Machine-learning estimates, not calculations

compound; space group; system; method; E_bind for neutral pair from neutral constituents (positive = bound) [eV]
monoclinic hafnium oxide; P2_1/c, No. 14; copper interstitial defect next to a copper interstitial defect (Cu_i–Cu_i); ML-hybrid DFT (HSE06); 1.31